ML-r2SCAN with HSE06 band edges gives Pd5B2 on top of BeTe(110) (remark: this method failed a lab check) a φBn of 1.71 eV.

ML-HSE06 predicts that MgWO4·H2O (C2/c) has a predicted band gap of 6.57 eV.

ML-r2SCAN predicts that SrIrAu2In (I-4m2) has a rigidity modulus of 22.8 GPa.

ML-HSE06+SOC predicts that the interface of Al0.25Ga0.75As0.625P0.375 with Ga0.8125Al0.1875As on a (110) In0.0125Al0.9875As substrate (remark: this method failed a lab check) has a valence-band edge of Al0.25Ga0.75As0.625P0.375 above that of Al0.1875Ga0.8125As of -0.14 eV.

ML-r2SCAN with HSE06's shift gives amorphous Zr23S77 (remark: a learned potential made the glass; this method failed a lab check) a predicted Tauc optical gap of 2.21 eV.

ML-r2SCAN+rVV10 gives Ga3S4 (C2/m) a ΔEf of -0.73 eV/atom.

ML-r2SCAN with HSE06 band edges gives the point defect P_S in Sc2S3 (scandium sesquisulfide) (P-1) (in the growth that favours it most) (remark: further charges may be stable) an E_form (EF at midgap) of 1.31 eV.

ML-r2SCAN gives the Ni host with Re solute at T = 700 K a ΔG_seg (bulk → GB) of -0.16 eV.